Source of all values: a machine-learned model estimating the named method's output, not calculations or measurements. Some random noise has been added.

Applied to an extra Cu atom between lattice sites as a nearest neighbour of Si substituting for O in monoclinic ZrO2, estimated HSE06 gives the binding energy (neutral pair relative to its separate neutral parts, positive if bound) as 2.1 eV.
Our estimated HSE06 estimate of the pair binding strength (energy by which the neutral pair lies below its separate neutral constituents) for Ca substituting for Al in the first coordination shell of N at an interstitial site in AlAs is 0.8 eV.
Based on estimated HSE06, the association energy (energy released on pairing, with all species neutral) for diamond with Ge substituting for C sitting right next to Pt on a host lattice site is estimated at -0.9 eV.
In this work, the binding energy (neutral pair relative to its separate neutral parts, positive if bound) for Mo at an interstitial site immediately neighbouring a single Mo interstitial in monoclinic ZrO2 at the estimated HSE06 level is 0.7 eV.
Property: binding energy; system: the defect formed when a vacancy left by a missing N atom captures the Pd_i defect in BN (P63/mmc) (remark: all defects neutral); estimated HSE06 value: 5.5 eV.
The pair binding energy (neutral charge states, negative if unbound) that estimated HSE06 assigns to the As_C substitutional defect and the Co-on-Si substitution in adjacent positions in the 4H-SiC lattice is 3.8 eV.
Our estimated HSE06 estimate of the pairwise binding energy for the Bi_O substitutional defect and Cl substituting for O on neighbouring sites in Y2O3 (remark: all defects neutral) is 2.7 eV.
The entry for one P atom in place of a host N atom directly beside interstitial Cr in bulk hexagonal BN records the estimated HSE06 neutral-pair binding energy (positive when the pair is more stable than its separate neutral parts) as 0.62 eV.
For interstitial Ni as a nearest neighbour of the Hf interstitial in GeO2 (P42/mnm), the pair binding energy (neutral charge states, negative if unbound) at the estimated HSE06 level of theory is -0.4 eV.
The value we adopt for the estimated HSE06 pair stabilization energy (energy saved by combining two neutral defects into a neutral complex) of an interstitial Cr atom paired with substitutional Li at nearest-neighbour distance in diamond is 8.56 eV.
Modelling the 1NN complex of substitutional Se on the N site with Pt substituting for Al in AlN with estimated HSE06, one finds that the pairing energy (isolated neutral defects minus neutral pair, positive if bound) is 2.3 eV.
